Estimated by a model fitted to DFT

4H-carborundum in P6_3mc, Ge substitutional on Si complexed with an interstitial H atom (Ge_Si–H_i) by ML-predicted HSE06 -> binding energy of the complex (neutral pair from neutral constituents, positive = bound) 0.01 eV
alpha-quartz SiO2 in P3221, As on Si's site next to Sr on Si's site by ML-predicted HSE06 -> binding energy of the complex ((As_Si–Sr_Si) (q = +1) from As_Si (q = +1) + Sr_Si (q = 0), positive = bound) 1.11 eV
2H-molybdenum(IV) sulfide, Mg substitutional on Mo complexed with a Se substitutional on S (MgMo–SeS) by estimated HSE06 -> binding energy of the complex (Fermi energy at the conduction band edge, positive = bound) 0.01 eV
c-elemental silicon, Al on a lattice site complexed with H on a lattice site (AlSi–HSi) by estimated HSE06 (remark: shallow levels aren't counted) -> ε(0/-) − Ev 0.04 eV
HfO2 in Pca21, Ni on Hf's site next to interstitial Fe by estimated HSE06 -> binding energy of the complex ((Ni_Hf–Fe_i) (q = -2) from Ni_Hf (q = -2) + Fe_i (q = 0), positive = bound) 0.7 eV
wurtzite gallium(III) nitride in P6_3mc, Be substitutional on Ga complexed with a Ga interstitial (Be_Ga–Ga_i) by ML-estimated HSE06 -> binding energy of the complex (Fermi energy at the conduction band edge, positive = bound) 2.3 eV
HfZrO4 in Pc, Cr migration by the interstitial mechanism, ordered ferroelectric, charge 0 by ML-r2SCAN -> migration barrier 1.91 eV
rutile stannic oxide, Zr substitutional on Sn complexed with an interstitial vanadium atom by estimated HSE06 -> binding energy of the complex ((Zr_Sn–vanadium_i) (q = 0) from Zr_Sn (q = 0) + vanadium_i (q = 0), positive = bound) 0.29 eV
bixbyite In2O3 in Ia-3, Fe on In's site next to La on In's site by ML-HSE06 -> binding energy of the complex ((Fe_In–La_In) (q = 0) from Fe_In (q = 0) + La_In (q = 0), positive = bound) 0.18 eV
theta-aluminium oxide, Ti substitutional on Al complexed with an interstitial H atom (Ti_Al–H_i) by estimated HSE06 -> binding energy of the complex ((Ti_Al–H_i) (q = 0) from Ti_Al (q = +1) + H_i (q = -1), positive = bound) 1.89 eV
fluorite calcium difluoride, interstitial Li atom complexed with an interstitial Ni atom (Li_i–Ni_i) by ML-estimated HSE06 (remark: shallow levels aren't counted) -> ε(0/-) − Ev 9.37 eV
sphalerite (zinc(II) sulfide), W substitutional on Zn complexed with an interstitial Ni atom (W_Zn–Ni_i) by estimated HSE06 -> binding energy of the complex ((W_Zn–Ni_i) (q = +2) from W_Zn (q = +2) + Ni_i (q = 0), positive = bound) 0.23 eV
monoclinic ZrO2 in P21/c, Ca on Zr's site next to P on O's site by ML-predicted HSE06 (remark: shallow levels aren't counted) -> ε(+/0) − Ev 2.98 eV
wurtzite AlN in P63mc, P on Al's site next to Ta on Al's site by ML-HSE06 -> binding energy of the complex ((P_Al–Ta_Al) (q = +2) from P_Al (q = +1) + Ta_Al (q = +1), positive = bound) 0.84 eV
β-gallia, P_i migration, singly negative by ML-estimated r2SCAN -> migration barrier 0.88 eV
tungstenite (tungsten disulphide) in P6_3/mmc, Mo substitutional on W complexed with a Re substitutional on W (MoW–ReW) by ML-estimated HSE06 -> binding energy of the complex ((Mo_W–Re_W) (q = +1) from Mo_W (q = 0) + Re_W (q = +1), positive = bound) -0.18 eV
bixbyite scandium(III) oxide, vacancy-mediated Se diffusion on the O sublattice, doubly positive by estimated HSE06 -> migration barrier 2.07 eV
zinc-blende Si0.5Ge0.5, S substitutional on Ge complexed with an interstitial Fe atom (S_Ge–Fe_i), long-range-ordered alloy by ML-estimated HSE06 -> binding energy of the complex ((S_Ge–Fe_i) (q = +2) from S_Ge (q = +2) + Fe_i (q = 0), positive = bound) 0.18 eV
C (carbon) in Fd-3m, Pt on a lattice site complexed with an interstitial Fe atom (Pt_C–Fe_i) by ML-HSE06 -> binding energy of the complex ((Pt_C–Fe_i) (q = 0) from Pt_C (q = -1) + Fe_i (q = +1), positive = bound) 3.73 eV